{"formula": "GdAgPb", "sg": "C2/m", "case": "single Ag ↔ Pb site swap, charge: 0", "xc": "ML-r2SCAN meta-GGA", "total energy change on exchanging the positions of two nearby atoms [eV]": 0.84}
{"formula": "Be2CdGeS4", "sg": "Pmn21", "case": "Ge on Be's site", "xc": "ML-r2SCAN with HSE06 band edges", "remark": "further charges may be stable", "(+1/0) level relative to the valence band maximum [eV]": 1.02}